compound & space group & case & theory & remark & result \\
\hline
Ti(Ca) alloy at 400 K & - & - & ML-DFT (r2SCAN) & - & segregation free energy at grain boundaries (ΔF$_{seg}$) -0.36 eV \\
BiAlO$_{3}$/La$_{0.5}$Y$_{0.5}$ScO$_{3}$ heterostructure grown on NaNbO$_{3}$(001) & - & - & an ML model of a dielectric-dependent hybrid+SOC & this method failed a lab check & conduction band offset (second layer relative to the first layer) 2.86 eV \\
Ni3La on amorphous HfO2 & - & - & ML-DFT (r2SCAN) & a learned potential made the glass; this method failed a lab check & effective work function 3.50 eV \\
β-Al$_{0.25}$In$_{0.5}$Ga$_{1.25}$O$_{3}$/β-Al$_{1.5}$In$_{0.5}$O$_{3}$ heterostructure grown on β-Ga$_{2}$O$_{3}$(010) & - & - & an ML model of a dielectric-dependent hybrid+SOC & this method failed a lab check & conduction band offset (second layer relative to the first layer) 1.13 eV \\
Eu2Co3Mo3Ir6Pt4 & Cmcm & (150) surface & ML-DFT (r2SCAN) & - & workfunction 4.27 eV \\
Mg2Ge3As2Te & P-4m2 & (001) surface & ML-r2SCAN+rVV10 & - & γ$_{surf}$ 0.63 J/m2 \\
ordered GaTe$_{0.25}$Se$_{0.75}$ & P$\bar{3}$m1 & (11$\bar{2}$0) face & ML-r2SCAN+rVV10 & - & ionization energy 5.38 eV \\
Zn$_{37}$Si$_{5}$S$_{26}$ & C222 & - & ML-hybrid DFT (HSE06) & - & predicted bandgap energy 0.99 eV \\
tetragonal CuInS$_{2}$(101) covered by cubic SiC$_{2}$N$_{4}$(100) & - & - & ML-r2SCAN+rVV10 & this method failed a lab check & interface separation energy 1.00 J/m2 \\
B$_{7}$AsP$_{6}$ & R3m & Si substituting for As & ML-r2SCAN with HSE06 band edges & further charges may be stable & transition level ε(0/1-) measured from the VBM 0.13 eV \\
ZnSiO$_{3}$ & C2/c & O self-interstitial, in the growth regime where the defect forms most readily & ML-r2SCAN with HSE06 band edges & further charges may be stable & defect formation energy E^f for a mid-gap Fermi level 2.92 eV \\
amorphous Te67Al19Mg14 oxide & - & - & ML-r2SCAN+rVV10 & a learned potential made the glass & modulus of elasticity 54 GPa \\
melt-quenched amorphous BNbBiO$_{x}$ (B:Nb:Bi = 57:24:19) & - & - & ML-DFT (r2SCAN) & a learned potential made the glass & static dielectric constant ε$_{0}$ 12.1 \\
CsTaWN$_{4}$ & P31m & Cs self-interstitial, in the growth regime where the defect forms most readily & ML-r2SCAN with HSE06 band edges & further charges may be stable & defect formation energy E^f for a mid-gap Fermi level 0.57 eV \\
Br in Ta at 450 K & - & - & ML-DFT (r2SCAN) & - & segregation free energy at grain boundaries (ΔF$_{seg}$) -1.58 eV \\
Li$_{2}$Zr$_{3}$Sc & Pnnm & (0 0 1) face & ML-RPBE & - & ΔE_H (RPBE) -0.74 eV \\